Rough figures, taken from calculations and perturbed at random.

For the metastable transition level below conduction band (0/-1) for a N–vacancy defect pair (N_O–V_La) in rhombohedral LaAlO3 (R-3c, No. 167) (remark: the host may rearrange around N_O–v_La(0)), the approximate HSE06 value is about 3.82 eV.
We consider a N–P defect pair (N_Te–P_Te) in ZnTe (F-43m, No. 216) (remark: a lower state of N_Te–P_Te(-1) may be missing), for which the approximate HSE06 metastable transition level below conduction band (0/-1) is about 2.27 eV.
What does approximate HSE06 give for the metastable transition level below conduction band (0/-1) of a vacancy–H defect pair (V_Si–H_i) in zircon-type ZrSiO4 (remark: the host may rearrange around v_Si–H_i(0))? about 3.6 eV.
The entry for Al on Hf's site next to Ga on Hf's site in HfZrO4 (Pc, an ordered alloy) records the approximate HSE06 metastable transition level below conduction band (-1/-2) as about 4.3 eV.
The short answer is that the approximate HSE06 metastable transition level below conduction band (0/-1) for an O–O defect pair (O_i–O_i) in corundum (Al2O3) is 3.43 eV.
Within the approximate HSE06 approximation, the metastable transition level below conduction band (-1/-2) for a Mg–Mg defect pair (Mg_B–Mg_B) in hexagonal BN (remark: Mg_B–Mg_B can rearrange into a lower defect) takes the value 2.8 eV.
In the approximate HSE06 description of a N–P defect pair (N_O–P_Si) in HfSiO4 (I4_1/amd, No. 141), the metastable transition level below conduction band (0/-1) is about 0.1 eV.
The metastable transition level below conduction band (-2/-3) that approximate HSE06 assigns to an Al–Ta defect pair (Al_Hf–Ta_Hf) in ordered Hf0.5Zr0.5O2 (Pc, No. 7, chemically ordered alloy) is 0.09 eV.
Estimated metastable transition level below conduction band (+3/+2) for a N–H defect pair (N_O–H_i) in rock-salt MgO (approximate HSE06): 6.38 eV.
Note that the approximate HSE06 metastable transition level below conduction band (-2/-3) for a S–vacancy defect pair (S_O–V_Si) in α-quartz SiO2 is about 0.71 eV.
[approximate HSE06] The metastable transition level below conduction band (+3/+2) for As on N's site next to interstitial F in wurtzite GaN (P63mc) (remark: As_N–F_i can rearrange into a lower defect; the host may rearrange around As_N–F_i(+3)) is 2.2 eV.
Note on a magnesium divacancy (V_Mg–V_Mg) in rock-salt MgO (remark: v_Mg–v_Mg(0) can rearrange into a lower defect; the host may rearrange around v_Mg–v_Mg(0)): metastable transition level below conduction band (0/-1) with approximate HSE06 is about 5.34 eV.
Modelling a Si–vacancy defect pair (Si_Hf–V_O) in ordered Hf0.5Zr0.5O2 (Pc, No. 7, chemically ordered alloy) with approximate HSE06, one finds that the metastable transition level below conduction band (+2/+1) is about 1.15 eV.
Evaluating the metastable transition level below conduction band (+2/+1) for a Sr–vacancy defect pair (Sr_Zr–V_O) in monoclinic ZrO2 (remark: the host may rearrange around Sr_Zr–v_O(+2)) with approximate HSE06 gives about 4.18 eV.
In approximate HSE06, the metastable transition level below conduction band (-1/-2) associated with an Al–F defect pair (Al_Hf–F_O) in HfO2 (Pca2_1, No. 29) is 0.92 eV.
When a Ti–C defect pair (Ti_Si–C_i) in 4H-SiC (P6_3mc, No. 186) is treated with approximate HSE06, the metastable transition level below conduction band (+2/+1) is about 2.28 eV.
